Estimated by a model fitted to DFT

At the surrogate r2SCAN+rVV10 level, BeTe (110) [F$\bar{4}$3m] covered by ZrSi$_2$ (021) [Cmcm] (remark: this method failed a lab check: work of separation) shows an ideal work of separation (W$_{sep}$) of 0.72 J/m2. At the surrogate r2SCAN+rVV10 level, InOF (101) [Fddd] covered by PbS (100) [Fm$\bar{3}$m] shows an ideal work of separation (W$_{sep}$) of 0.53 J/m2. At the surrogate r2SCAN+rVV10 level, Ba$_2$PCl (0001) [R$\bar{3}$m] covered by MoP (0001) [P$\bar{6}$m2] (remark: this method failed a lab check: work of separation) shows an ideal work of separation (W$_{sep}$) of 0.83 J/m2. According to surrogate r2SCAN+rVV10, Cu$_3$Al (021) [Pmmn] covered by Zn (10$\bar{1}$0) [P6$_3$/mmc] has an ideal work of separation (W$_{sep}$) of 2.3 J/m2. According to surrogate r2SCAN+rVV10, GaF$_3$ (10$\bar{1}$4) [R$\bar{3}$c] covered by Rb$_2$TeCl$_6$ (100) [Fm$\bar{3}$m] has an ideal work of separation (W$_{sep}$) of 0.4 J/m2. At the surrogate r2SCAN+rVV10 level, NdCd (110) [Pm$\bar{3}$m] covered by Pd$_{16}$S$_7$ (110) [I$\bar{4}$3m] shows an ideal work of separation (W$_{sep}$) of 3.34 J/m2. According to surrogate r2SCAN+rVV10, CuAu (101) [P4/mmm] covered by FeRh (100) [Pm$\bar{3}$m] has an ideal work of separation (W$_{sep}$) of 3.41 J/m2. According to surrogate r2SCAN+rVV10, AgI (100) [F$\bar{4}$3m] covered by NaTmS$_2$ (0001) [R$\bar{3}$m] has an ideal work of separation (W$_{sep}$) of 0.65 J/m2. According to surrogate r2SCAN+rVV10, SrSn (010) [Cmcm] covered by Sn (110) [I4$_1$/amd] has an ideal work of separation (W$_{sep}$) of 0.94 J/m2. At the surrogate r2SCAN+rVV10 level, Al$_3$Sc (111)/YB$_2$ (10$\bar{1}$1) (aluminium diboride type) (remark: this method has passed no lab check, and failed one on pairs that react) shows a separation work of 2.44 J/m2. At the surrogate r2SCAN+rVV10 level, Be (0001)/SiC (11$\bar{2}$0) (4H structure) (remark: this method failed its lab check) shows a separation work of 2.45 J/m2. At the surrogate r2SCAN+rVV10 level, I4/mcm Ta2Ni(101) on Pm-3m ScPd3(100) shows an ideal work of separation (W$_{sep}$) of 4.31 J/m2.